Surrogate-model predictions

romarchite (SnO), one C atom in place of a host O atom directly beside H at an interstitial site by surrogate HSE06 -> binding energy (positive if they attract) (C_O(0) + H_i(+1) → C_O–H_i(+1)) 0.61 eV
4H-SiC, P on Si's site next to a vacancy of C by surrogate HSE06 -> binding energy of the pair in charge state +1 1.15 eV
β-Ga2O3 [C2/m], first-neighbour pair formed by Sb on the Ga sublattice and Ca substituting for Ga by surrogate HSE06 -> binding energy with pair and constituents neutral 3 eV
CuAu-I ordered InGaAs2, Sb_In-Cr_i pair, an ordered alloy by ML-predicted HSE06 -> energy gain upon Sb_In(+2) + Cr_i(+1) + 2 e⁻ → Sb_In–Cr_i(+1) -0.08 eV
Hf0.5Zr0.5O2 in hafnia's polar orthorhombic form, with Hf and Zr in alternate (001) planes, complex of substitutional Al on the Hf sublattice and a Mg_Zr substitution by estimated HSE06 -> association energy for Al_Hf(-1) + Mg_Zr(0) → Al_Hf–Mg_Zr(-1) 1.09 eV
2H-MoS2, interstitial F atom and substitutional P on the Mo site side by side by ML-predicted HSE06 -> binding energy (attraction positive) for P_Mo(-1) + F_i(-1) → P_Mo–F_i(-2) -0.23 eV
bulk 2H-WS2, nearest-neighbor pair of a copper interstitial and lanthanum replacing a tungsten atom by ML-HSE06 -> binding energy (positive if they attract) (La_W(-1) + Cu_i(+1) → La_W–Cu_i(0)) 0.78 eV
monoclinic HfO2 [P21/c], K substituting for Hf paired with a Cu interstitial by ML-predicted HSE06 -> binding energy (positive if they attract) (K_Hf(-2) + Cu_i(+2) → K_Hf–Cu_i(0)) 1.56 eV
GaSb-I, W on the Ga sublattice in the first coordination shell of an interstitial O atom by ML-estimated HSE06 -> binding energy (Fermi level at the conduction band's bottom) 0.22 eV
cubic BN, P on the B sublattice with one Fe atom in place of a host B atom as its nearest neighbour by estimated HSE06 -> binding energy (positive if they attract) (Fe_B(0) + P_B(+2) → Fe_B–P_B(+2)) 0.17 eV
fluorite CaF2, interstitial C atom in the first coordination shell of interstitial F by ML-estimated HSE06 -> stabilization energy of the pair in C_i(0) + F_i(-1) → C_i–F_i(-1) 0.42 eV
monoclinic ZrO2 [P21/c], S_O-Sr_Zr complex by surrogate HSE06 -> binding energy with pair and constituents neutral 2.78 eV